Estimates, from a fitted model

For each compound: ML-estimated band gap energy [electron-volts]; ML-estimated bulk modulus B [gigapascals]
Fe5Nb3O16: 1.73, 203
Mo0.54W0.46Se2: 1.57, 47.5
LaV2SbO8: 2.23, 96
C3H6As4Br6: 2.53, 9.6
Zn0.93Mg0.07Ga2O4: 4.53, 193
Sc2Zn3P2H6S14: 2.85, 28.3
InTe5YZn2: 1.21, 34.1
ZnH2 (zinc hydride): 4.64, 23.2
Rb2HgS2(H2O)2 (Cccm): 2.92, 17.9
Cu4Ge7S16: 1.73, 38.6
Na2GeS3: 3.18, 26.8
TlIn3Se5: 1.74, 26.8
Tl2TeS2.91Se0.09: 1.57, 20.6
CrSI: 1.23, 18.7
Zn0.8S0.7Ga0.3As0.2: 2.31, 68
RbLuSe2O6: 4.93, 31.4
CuWSi3Se10: 1.29, 27.9
Sb0.12Bi0.88SI: 1.60, 22.6
Mn2TeO: 1.83, 49.9
Mg2Cu2H12N2O15: 3.18, 29.7
InAsTe3: 0.52, 34.6
Cd0.98Zn0.02Cu2SnSe4: 0.94, 59
Cs2In0.12Sn0.88I5.91: 1.21, 10.4
Gd5S7: 2.58, 85